amorphous As43Sb30Se27 (at.%) by ML-r²SCAN+rVV10 (remark: a learned potential made the glass) → ρ 5.3 g/cm3
amorphous (B2O3)0.93(La2O3)0.07 by ML-r²SCAN+rVV10 (remark: a learned potential made the glass) → ρ 2.4 g/cm3
amorphous Ga33In8Te59 (at.%) by ML-r²SCAN+rVV10 (remark: a learned potential made the glass) → ρ 5.4 g/cm3
amorphous Li48Zr45Ta7 oxide by ML-r²SCAN+rVV10 (remark: a learned potential made the glass) → ρ 4.8 g/cm3
amorphous Y38Hf34N28 oxide by ML-r²SCAN+rVV10 (remark: a learned potential made the glass) → ρ 6.6 g/cm3
amorphous Ge22Si24Te16S38 (at.%) by ML-r²SCAN+rVV10 (remark: a learned potential made the glass) → ρ 3.2 g/cm3
Hf0.61La0.23Si0.16O1.885 glass by ML-r²SCAN+rVV10 (remark: a learned potential made the glass) → ρ 7.6 g/cm3
amorphous Mo49Zr46Hf5 (at.%) by ML-DFT-r2SCAN (remark: a learned potential made the glass) → ρ 8.3 g/cm3
amorphous Si54Hf30B16 oxide by ML-r²SCAN+rVV10 (remark: a learned potential made the glass) → ρ 4.1 g/cm3
amorphous Fe65Ta21Si14 (at.%) by ML-DFT-r2SCAN (remark: a learned potential made the glass) → ρ 10.0 g/cm3
amorphous (P2O5)0.315(Bi2O3)0.202(SnO2)0.387(Ga2O3)0.097 by ML-r²SCAN+rVV10 (remark: a learned potential made the glass) → ρ 5.3 g/cm3
amorphous Al78Hf10Si8Ti4 oxide by ML-r²SCAN+rVV10 (remark: a learned potential made the glass) → ρ 4.0 g/cm3
amorphous Mo86Al10N4 (at.%) by ML-DFT-r2SCAN (remark: a learned potential made the glass) → ρ 9.2 g/cm3
amorphous Ga0.87Al0.13O0.83N0.447 by ML-r²SCAN+rVV10 (remark: a learned potential made the glass) → ρ 5.0 g/cm3
amorphous Y63Ti37 oxide by ML-r²SCAN+rVV10 (remark: a learned potential made the glass) → ρ 4.8 g/cm3
amorphous (TiO2)0.594(Ta2O5)0.212(SrO)0.194 by ML-r²SCAN+rVV10 (remark: a learned potential made the glass) → ρ 5.6 g/cm3
amorphous Fe78Ta7B15 (at.%) by ML-DFT-r2SCAN (remark: a learned potential made the glass) → ρ 8.5 g/cm3
amorphous Sn12As23Se65 (at.%) by ML-r²SCAN+rVV10 (remark: a learned potential made the glass) → ρ 4.6 g/cm3
amorphous Fe75Co16P9 by ML-DFT-r2SCAN (remark: a learned potential made the glass) → ρ 7.6 g/cm3
amorphous W45Cr45B10 (at.%) by ML-DFT-r2SCAN (remark: a learned potential made the glass) → ρ 13.5 g/cm3
amorphous (ZnO)0.684(SiO2)0.246(Ga2O3)0.07 by ML-r²SCAN+rVV10 (remark: a learned potential made the glass) → ρ 4.6 g/cm3
amorphous (SnO2)0.66(PbO)0.34 by ML-r²SCAN+rVV10 (remark: a learned potential made the glass) → ρ 7.0 g/cm3
amorphous (SiO2)0.54(HfO2)0.46 by ML-r²SCAN+rVV10 (remark: a learned potential made the glass) → ρ 5.2 g/cm3
amorphous (TiO2)0.883(La2O3)0.117 by ML-r²SCAN+rVV10 (remark: a learned potential made the glass) → ρ 4.6 g/cm3